Calculated results with some random noise added

approximate HSE06 hybrid DFT run on diamond-cubic carbon, iron diffusing interstitially, singly positive, unpaired electrons: 1 finished: migration barrier (in all three dimensions) = 1.71 eV
approximate HSE06 hybrid DFT run on zircon-type hafnium silicate, fluorine–vacancy defect pair (F_O–V_O) finished: transition level above valence band (-1/-2) = 5.93 eV
approximate HSE06 hybrid DFT run on diamond cubic Si in Fd-3m, C on Si's site next to interstitial Fe finished: binding energy (positive if they attract) (C_Si(0) + Fe_i(0) → C_Si–Fe_i(0)) = 0.06 eV
approximate HSE06 hybrid DFT run on zinc-blende indium phosphide, oxygen–hydrogen defect pair (O_P–Hᵢ) finished: binding energy (positive if they attract) (Fermi level at mid-gap) = 0.94 eV
approximate HSE06 hybrid DFT run on zinc-blende GaAs in F-43m, S on As's site next to interstitial H finished: transition level above valence band (+2/0) = 0.32 eV
approximate HSE06 hybrid DFT run on zinc-blende ZnS, nitrogen diffusing interstitially, singly positive, unpaired electrons: 2 (remark: If the spin changes on the way, to 0 unpaired electrons, the barrier in r2SCAN could be as low as 1.32 eV; If the spin changes on the way, to 0 unpaired electrons, the barrier in HSE06 could be as low as 1.35 eV; In r2SCAN, in the smaller cell, this record's own spin lies at only 1.59 eV at the highest saddle of the path with 0 unpaired electrons) finished: migration barrier (in all three dimensions) = 2.01 eV
approximate HSE06 hybrid DFT run on α-quartz silica in P3₂21, nitrogen–fluorine defect pair (N_O–Fᵢ) (remark: N_O–F_i can rearrange into a lower defect; F_i can rearrange into a lower defect) finished: binding energy (positive if they attract) (N_O(0) + F_i(-1) → N_O–F_i(-1)) = 0.42 eV
approximate HSE06 hybrid DFT run on beta-gallium oxide in C2/m, nitrogen–vacancy defect pair (N_O–V_Ga) (remark: N_O–v_Ga(+1) can rearrange into a lower defect; N_O–v_Ga can rearrange into a lower defect) finished: transition level above valence band (+1/-3) = 2.6 eV
approximate HSE06 hybrid DFT run on cuprite cuprous oxide, zinc–vacancy defect pair (Zn_Cu–V_Cu) (remark: the host may rearrange around v_Cu(0)) finished: binding energy (positive if they attract) (between neutral defects) = 2.3 eV
approximate HSE06 hybrid DFT run on monoclinic hafnium oxide in P2₁/c, lanthanum–sulfur defect pair (La_Hf–S_O) (remark: the host may rearrange around La_Hf–S_O(+7); La_Hf–S_O(+7) may not be converged; La_Hf–S_O(+5) may not be converged; the host may rearrange around La_Hf–S_O(+5); a level of La_Hf–S_O may be missing) finished: transition level above valence band (+7/+5) = 0.12 eV
approximate HSE06 hybrid DFT run on zinc-blende SiGe, carbon–oxygen defect pair (C_Si–Oᵢ), atomically ordered alloy (remark: C_Si–O_i(0) can rearrange into a lower defect; C_Si(0) can rearrange into a lower defect) finished: binding energy (positive if they attract) (C_Si(0) + O_i(0) → C_Si–O_i(0)) = 0.37 eV
approximate r2SCAN meta-GGA run on bulk 2H-molybdenum disulfide, chromium diffusing interstitially, singly positive, unpaired electrons: 5 finished: migration barrier (within the (0 0 1) plane) = 0.93 eV
approximate HSE06 hybrid DFT run on ordered crystalline IGZO, lanthanum diffusing interstitially, triply positive (remark: In r2SCAN another form that isn't compact lies up to 0.5 eV below the one that the barrier counts from) finished: migration barrier (along [0 1 0]) = 2 eV
approximate HSE06 hybrid DFT run on 4H-SiC in P63mc, Al on Si's site next to Cl on C's site finished: transition level above valence band (-1/-2) = 3.34 eV
approximate HSE06 hybrid DFT run on monoclinic ZrO2 in P21/c, C on O's site next to Mg on Zr's site (remark: C_O(+6) may not be converged) finished: binding energy (positive if they attract) (C_O(+6) + Mg_Zr(-2) → C_O–Mg_Zr(+4)) = 3.11 eV
approximate r2SCAN meta-GGA run on rhombohedral yttrium oxyfluoride, diffusion of yttrium-site hafnium via yttrium vacancies, doubly negative finished: migration barrier (within the (0 0 1) plane) = 3.48 eV
approximate HSE06 hybrid DFT run on C-type yttrium oxide, silicon at the yttrium position (Si_Y) finished: transition level above valence band (+2/+1) = 0.12 eV
approximate r2SCAN meta-GGA run on corundum alumina, diffusion of aluminum-site tin via aluminum vacancies, doubly negative (remark: 1 of the search's elastic bands or relaxations gave no result, which could hide a lower path) finished: migration barrier (within the (0 0 1) plane) = 2.49 eV
approximate HSE06 hybrid DFT run on zinc-blende aluminum arsenide in F4̄3m, oxygen at the arsenic position (O_As) finished: transition level above valence band (+1/0) = 1.58 eV
approximate HSE06 hybrid DFT run on alpha-gallium nitride, beryllium–beryllium defect pair (Be_Ga–Be_Ga) finished: transition level above valence band (-1/-2) = 1.17 eV
approximate HSE06 hybrid DFT run on rutile GeO2 in P42/mnm, Si on Ge's site next to a vacancy of Ge (remark: Si_Ge–v_Ge can rearrange into a lower defect; v_Ge can rearrange into a lower defect) finished: binding energy (positive if they attract) (Si_Ge(0) + v_Ge(-3) → Si_Ge–v_Ge(-3)) = 0.6 eV
approximate HSE06 hybrid DFT run on bixbyite indium oxide in Ia3̄, silicon–silicon defect pair (Si_In–Si_In) finished: binding energy (positive if they attract) (Fermi level at the conduction band's bottom) = 0.19 eV
approximate HSE06 hybrid DFT run on HfZrO₄ (HZO) in Pc, gallium–nitrogen defect pair (Ga_Hf–N_O), atomically ordered alloy finished: binding energy (positive if they attract) (Ga_Hf(-1) + N_O(+2) → Ga_Hf–N_O(+1)) = 1.66 eV
approximate r2SCAN meta-GGA run on zinc-blende boron nitride, potassium diffusing interstitially, singly positive finished: migration barrier (in all three dimensions) = 1.41 eV
approximate HSE06 hybrid DFT run on bromellite (beryllium oxide), lithium–vacancy defect pair (Li_Be–V_O) finished: transition level above valence band (0/-1) = 4.66 eV
approximate HSE06 hybrid DFT run on 3C-gallium phosphide, zinc–zinc defect pair (Zn_Ga–Zn_Ga) finished: transition level above valence band (-1/-2) = 0.65 eV
approximate HSE06 hybrid DFT run on Si2N2O in Cmc21, B on Si's site next to a vacancy of N (remark: B_Si–v_N can rearrange into a lower defect; v_N can rearrange into a lower defect) finished: binding energy (positive if they attract) (B_Si(-1) + v_N(-1) → B_Si–v_N(-2)) = -0.75 eV
approximate r2SCAN meta-GGA run on Si3N4 in P63/m, As migration by the interstitial mechanism, β-phase, charge +1 finished: migration barrier (along [0 0 1]) = 0 eV
approximate r2SCAN meta-GGA run on hexagonal lanthanum oxide, argon diffusing interstitially, net charge 0 finished: migration barrier (within the (0 0 1) plane) = 0.83 eV
approximate HSE06 hybrid DFT run on wurtzite aluminum nitride, cadmium at the aluminum position (Cd_Al) finished: transition level above valence band (+1/0) = 0.65 eV
approximate r2SCAN meta-GGA run on WS2 in P63/mmc, Cr migration by the interstitial mechanism, bulk 2H, charge +1, unpaired electrons: 5 finished: migration barrier (within the (0 0 1) plane) = 0.56 eV
approximate r2SCAN meta-GGA run on fcc nickel, diffusion of nickel-site palladium via nickel vacancies finished: migration barrier (in all three dimensions) = 1.45 eV